Predictions of a model fitted to DFT for real and hypothetical materials (not simulated directly):

crystal; symmetry; method; cohesion energy [eV atom⁻¹]
SnAs2O6; Pbcn; ML-DFT-r2SCAN; 4.29